Estimated by a model fitted to DFT

Formula & Symmetry & Case & Functional & Result \\
\hline
diamond (C) & - & vanadium at an interstitial site next to Be at a substitutional site & ML-predicted HSE06 & Eb (neutral defects, positive means attraction) 7.45 eV \\
4H-SiC & P63mc & first-neighbour pair formed by one Mg atom in place of a host C atom and Ge occupying one Si site & estimated HSE06 & binding energy (positive if they attract) (Ge_Si(0) + Mg_C(0) → Ge_Si–Mg_C(0)) 0.36 eV \\
bixbyite In2O3 & - & complex of a single Cu interstitial and interstitial Cu at nearest-neighbour separation & ML-estimated HSE06 & neutral-state association energy 0.1 eV \\
cubic InP & F-43m & Nb_In-H_i pair & surrogate HSE06 & binding energy of the +1 complex 0.71 eV \\
rutile TiO2 & - & La_Ti-O_i complex & ML-estimated HSE06 & neutral binding energy 0.62 eV \\
rutile SnO2 & - & nearest-neighbor pair of a H_i interstitial and Mg substituting for Sn & surrogate HSE06 & binding energy of the -1 complex 1.41 eV \\
diamond cubic Si & Fd-3m & K atom at an interstitial site paired with an extra, interstitial Li atom & ML-predicted HSE06 & binding energy in the neutral charge state -0.27 eV \\
2H-molybdenum disulphide & P63/mmc & complex of interstitial vanadium and Nb incorporated on the Mo sublattice & surrogate HSE06 & E_bind for neutral pair from neutral constituents (positive means attraction) 1.82 eV \\
bulk 2H-WSe2 & - & Nb on W's site next to interstitial F & ML-HSE06 & binding energy (positive if they attract) (Nb_W(-1) + F_i(-1) + h⁺ → Nb_W–F_i(-1)) 0.01 eV \\
CaF2 & Fm-3m & O interstitial and the Sc-on-Ca substitution on neighbouring sites & ML-estimated HSE06 & energy gain upon Sc_Ca(+1) + O_i(-2) → Sc_Ca–O_i(-1) 1.65 eV \\
wurtzite ZnO & - & extra Cl atom between lattice sites adjacent to one N atom in an interstitial position & ML-HSE06 & binding energy (positive if they attract) (between neutral defects) 2.04 eV \\
alpha-Al2O3 & R-3c & Fe at a site normally held by Al paired with substitutional Hf on the Al site at nearest-neighbour distance & surrogate HSE06 & E_B (neutral) 3.53 eV \\
wurtzite GaN & - & nearest-neighbour configuration of C at a site normally held by Ga and Mo occupying one Ga site & ML-estimated HSE06 & binding energy (positive if they attract) (C_Ga(+1) + Mo_Ga(0) + e⁻ → C_Ga–Mo_Ga(0)) 0.87 eV \\
α-quartz SiO2 & - & As on Si's site next to Sr on Si's site & surrogate HSE06 & binding energy associated with As_Si(-1) + Sr_Si(-2) → As_Si–Sr_Si(-3) -1.02 eV \\
argutite (GeO2) & - & Zn on Ge's site next to interstitial K & ML-predicted HSE06 & complex binding energy for total charge -1 1.22 eV \\
beta-Si3N4 & - & interstitial Na beside B replacing a Si atom & ML-HSE06 & binding energy when E_F lies at the conduction band's bottom -0.03 eV \\
wurtzite BeO & P63mc & C on Be's site next to a vacancy of O & ML-predicted HSE06 & energy lowering upon pairing, C_Be(-2) + v_O(-1) → C_Be–v_O(-3) 3.8 eV \\
hexagonal La2O3 & P-3m1 & nearest-neighbour configuration of an interstitial Ni atom and substitutional F on the O site & ML-estimated HSE06 & binding energy (positive if they attract) (F_O(+1) + Ni_i(-1) → F_O–Ni_i(0)) 0.4 eV \\
2H-AlN & - & Y_Al-Al_i pair & ML-HSE06 & pair binding energy at total charge +1 0.51 eV \\
Hf0.5Zr0.5O2 in hafnia's polar orthorhombic form, with Hf and Zr in alternate (001) planes & - & Hf_O-O_i complex & estimated HSE06 & energy gain upon Hf_O(+6) + O_i(-2) → Hf_O–O_i(+4) 3.84 eV \\
o-HfO2 & Pca21 & In_Hf substitution next to Mg substituting for Hf & ML-HSE06 & binding energy at E_F = the conduction band's bottom -0.25 eV \\
zinc-blende ZnSe & - & N at a Se site beside a Ca atom occupying a Zn site & estimated HSE06 & association energy for Ca_Zn(0) + N_Se(-1) → Ca_Zn–N_Se(-1) 0.43 eV \\
zinc-blende AlAs & - & Cl at a site normally held by As next to Ta at a site normally held by Al & ML-estimated HSE06 & binding energy (positive if they attract) (Cl_As(+1) + Ta_Al(0) → Cl_As–Ta_Al(+1)) 0.85 eV \\
zinc-blende SiGe & - & Al_Ge-Bi_Si pair, an ordered alloy & ML-estimated HSE06 & complex binding energy with E_F at mid-gap 0.62 eV \\
cubic GaSb & - & interstitial Fe beside an Y atom occupying a Ga site & ML-estimated HSE06 & binding energy (positive if they attract) (Fermi level at the conduction band's bottom) 0.15 eV \\
bixbyite Y2O3 & - & H interstitial with the Na-on-Y substitution as its nearest neighbour & surrogate HSE06 & binding energy of the -3 complex -0.53 eV \\
monoclinic ZrO2 & P21/c & Sr at a site normally held by Zr with an interstitial O atom as its nearest neighbour & ML-HSE06 & fixed-charge binding energy (q = -2) 0.62 eV \\
β-Ga2O3 & - & Mo occupying one Ga site and a single Si atom replacing O on neighbouring sites & ML-predicted HSE06 & binding energy (positive if they attract) (Mo_Ga(+1) + Si_O(0) → Mo_Ga–Si_O(+1)) 0.98 eV \\
bulk hexagonal BN & - & As_N-Lu_B complex & ML-estimated HSE06 & binding energy (positive if they attract) (As_N(+1) + Lu_B(+2) → As_N–Lu_B(+3)) 1.8 eV \\